ML-r²SCAN+U predicts that a (0 1 0)-oriented YTaO4 surface (space group P2/c) (from the bulk band edges) has an ionization potential (IP) of 8.01 eV. ML-r²SCAN+U gives a (1 1 2)-oriented FePS4 surface (space group Cmcm) (from the bulk band edges) an ionization potential (IP) of 6.26 eV.